Machine-learning estimates, not calculations

orthorhombic Au2O3(010)/monoclinic YTaO4(010) interface
functional: ML-r2SCAN+rVV10
work of interfacial separation: 1.4 J m-2

rhombohedral CaPtF6(01-12)/rhombohedral RbHoSe2(10-14) interface
functional: ML-r2SCAN+rVV10
work of interfacial separation: 0.7 J m-2

monoclinic TaSe3(10-1)/L21 Co2FeAl(111) interface
functional: ML-r2SCAN+rVV10
work of interfacial separation: 1.9 J m-2

CoAl(110) on NbC(110) (rock salt structure)
functional: ML-r2SCAN+rVV10
remark: this method has passed no lab check, and failed one on pairs that react
work of separation (WoS): 3.8 J m-2

tetragonal Nb3B2(100)/tetragonal AgInSe2(101) interface
functional: ML-r2SCAN+rVV10
remark: this method failed a lab check: work of separation
work of interfacial separation: 2.5 J m-2

Pnma NiSi(001) on Pnma Sr2Si(100)
functional: ML-r2SCAN+rVV10
remark: this method failed a lab check: work of separation
work of interfacial separation: 1.9 J m-2

orthorhombic BaPd(111)/tetragonal Pd4S(100) interface
functional: ML-r2SCAN+rVV10
work of interfacial separation: 2.5 J m-2

L12 VRh3(110)/rhombohedral BiAlO3(11-20) interface
functional: ML-r2SCAN+rVV10
remark: this method failed a lab check: work of separation
work of interfacial separation: 3.4 J m-2

Ta(110)/WO3(001)
functional: ML-r2SCAN+rVV10
remark: this method failed a lab check: a work of adhesion's change between two substrates
work of separation (WoS): 2.9 J m-2

P63/mmc Ti2AlC(0001) on Pm-3m VRh3(100)
functional: ML-r2SCAN+rVV10
work of interfacial separation: 5.5 J m-2

bcc Mo(111)/tetragonal Zr5Te4(110) interface
functional: ML-r2SCAN+rVV10
work of interfacial separation: 2.1 J m-2

Pm-3m ZrRh3(111) on P4/nmm NdSF(001)
functional: ML-r2SCAN+rVV10
remark: this method failed a lab check: work of separation
work of interfacial separation: 2 J m-2